# Neural-network predictions for known or invented materials (not first-principles results)

When MnCr2TiO6 (space group R3) is calculated with ML-r2SCAN+U, the bulk modulus is 209 GPa.
We ran ML-r²SCAN on Ce3Nb3Ge6Te6Pd40 (space group C2/m) and found that its bulk modulus is 114 GPa.
When tetragonal Al3Mn4Y (space group P4/mmm, tetragonal) is calculated with ML-r²SCAN, the bulk modulus is 74 GPa.
We ran ML-r²SCAN on cubic AuNa3O (space group Pm-3m, cubic) and found that its bulk modulus is 37.5 GPa.
When monoclinic Ga2MgN4SrZn (space group P2/m, monoclinic) is calculated with ML-LDA, the bulk modulus is 149 GPa.
When Ba21Zn7In3SiPt16 (space group Pnma) is calculated with ML-r²SCAN, the bulk modulus is 39.0 GPa.
We ran ML-r2SCAN+rVV10 on rhombohedral Ca4Cl2LaLi4O8 (space group R-3m, rhombohedral) and found that its bulk modulus is 68 GPa.
We ran ML-PBEsol on trigonal In2N3Sc4 (space group P-3m1, trigonal) and found that its bulk modulus is 118 GPa.